Estimates for ideal, clean interfaces

1. Pnma LaInO$_{3}$ (110)/I$\bar{4}$2d AgAlS$_{2}$ (103) interface: ML-r²SCAN+rVV10 separation work 1.46 J/m²
2. P$\bar{4}$m2 CdZnTe$_{2}$ (100) [zincblende (110)]/I$\bar{4}$2m Cu$_{2}$CdGeTe$_{4}$ (103) interface: ML-r²SCAN+rVV10 separation work 0.43 J/m²
3. Fm$\bar{3}$m Ca (111)/Pm$\bar{3}$m VRh$_{3}$ (111) interface: ML-r²SCAN+rVV10 separation work 2.7 J/m²
4. Im-3m Mo(111) on I4/mmm VNi3(101): ML-r²SCAN+rVV10 separation work 5.74 J/m²
5. V (110)/Pt-terminated PtCoO$_{2}$ (0001) interface: ML-r²SCAN+rVV10 (remark: this method has passed no lab check, and failed one on pairs that react) ideal work of separation (W$_{sep}$) 7.72 J/m²
6. R$\bar{3}$m Ti$_{8}$C$_{5}$ (01$\bar{1}$2)/Fm$\bar{3}$m Rh (100) interface: ML-r²SCAN+rVV10 separation work 4.7 J/m²
7. P6$_{3}$/mcm Zr$_{5}$Si$_{3}$ (10$\bar{1}$0)/Cmcm TiSi$_{2}$ (010) interface: ML-r²SCAN+rVV10 separation work 3.95 J/m²
8. Pm$\bar{3}$m MgPd (110)/I4$_{1}$/amd Sn (100) interface: ML-r²SCAN+rVV10 separation work 1.74 J/m²
9. P6$_{3}$/mmc Tc (10$\bar{1}$0)/P6$_{3}$/mmc MnBi (10$\bar{1}$0) interface: ML-r²SCAN+rVV10 separation work 2.64 J/m²
10. Fm$\bar{3}$m ZrO$_{2}$ (110)/Pnma LaYO$_{3}$ (001) interface: ML-r²SCAN+rVV10 separation work 2.45 J/m²
11. P4$_{2}$/n Hf$_{3}$Ge (100)/Pm$\bar{3}$m TbMg (100) interface: ML-r²SCAN+rVV10 separation work 2.96 J/m²
12. Fm-3m NbN(100) on Fm-3m Rb2S(110): ML-r²SCAN+rVV10 (remark: this method failed a lab check: work of separation) separation work 0.66 J/m²
13. Pm$\bar{3}$m HfRu (100)/Pnma BaBr$_{2}$ (101) interface: ML-r²SCAN+rVV10 (remark: this method failed a lab check: work of separation) separation work 0.85 J/m²
14. P4$_{2}$/mnm MgH$_{2}$ (100)/Fm$\bar{3}$m SnTe (111) interface: ML-r²SCAN+rVV10 separation work 0.32 J/m²
15. R$\bar{3}$ CaSnO$_{3}$ (01$\bar{1}$2)/Fd$\bar{3}$m MgAl$_{2}$O$_{4}$ (100) interface: ML-r²SCAN+rVV10 separation work 2.49 J/m²
16. I4/mcm Ta$_{2}$B (001)/I$\bar{4}$ Zr$_{3}$Te (100) interface: ML-r²SCAN+rVV10 separation work 3.36 J/m²